Estimated by a model fitted to DFT

P63/mcm Y5Si3(10-10) on Fm-3m Ni(111) by ML-predicted r2SCAN+rVV10 => work of separation 3.79 J/m²
Fm-3m Au(111) on Fd-3m LuRh2(111) by ML-predicted r2SCAN+rVV10 => work of separation 3.31 J/m²
film of Be(0001) on TiB(210) (FeB type) by ML-predicted r2SCAN+rVV10 (remark: this method has passed no lab check, and failed one on pairs that react) => work of separation 3.58 J/m²
trigonal Pr2O3(01-11) with a ScS(100) overlayer by ML-predicted r2SCAN+rVV10 (remark: this method failed a lab check: work of separation) => work of separation 1.09 J/m²
Zr5Te4(110) with a LaSe(100) overlayer by ML-predicted r2SCAN+rVV10 => work of separation 0.9 J/m²
P4/nmm ZrSiSe(001) on Fd-3m ZnGa2O4(100) by ML-predicted r2SCAN+rVV10 (remark: this method failed a lab check: work of separation) => work of separation 0.96 J/m²
Ta(100) with a Th(100) overlayer by ML-predicted r2SCAN+rVV10 => work of separation 3.14 J/m²
Pm-3m ZrRh3(100) on P42/mnm GeO2(100) by ML-predicted r2SCAN+rVV10 (remark: this method failed a lab check: work of separation) => work of separation 2.39 J/m²